Estimated by a model fitted to DFT

{"compound": "hexagonal C (0001)/hexagonal WS₂ (0001) junction", "method": "ML-r2SCAN+rVV10", "remark": "this method failed a lab check: work of separation", "ideal work of separation [J/m²]": 0.36}